ML estimates for real and hypothetical materials (not simulated directly):

* Ca2Pd2Ag [P4/mbm]: ML-DFT (r2SCAN) estimated VBM–CBM gap 0.0 eV
* AgP3O9 [C2221], (100) surface: ML-DFT (r2SCAN) r²SCAN adsorption energy of O 3.1 eV
* MgZrO3 [R-3]: ML-DFT (r2SCAN) shear modulus μ 77 GPa
* In0.9375Al0.0625P/In0.0625Ga0.9375As0.4375Sb0.5625 on InP(001): ML-HSE06 + spin-orbit coupling (remark: this method failed a lab check) CBO (In0.0625Ga0.9375As0.4375Sb0.5625 relative to In0.9375Al0.0625P) 0.1 eV
* cubic RbCl(100)/ilmenite-type CaSnO3(0001) stack: ML-r2SCAN+rVV10 with HSE06 band edges VBO (RbCl relative to CaSnO3) -0.7 eV
* a-Ti0.49Nb0.29Zr0.22Ox: ML-r2SCAN with HSE06's shift (remark: a learned potential made the glass; this method failed a lab check) estimated Tauc optical gap 4.1 eV
* Zn5AlN4 (zinc aluminum nitride) [I212121]: ML-DFT (r2SCAN) estimated VBM–CBM gap 0.0 eV
* Tb2MgSc3Be2InS12 (10-14) [R3c], from the bulk band edges: ML-r2SCAN+rVV10 (remark: 4f levels left out) valence band maximum below the vacuum level 6.3 eV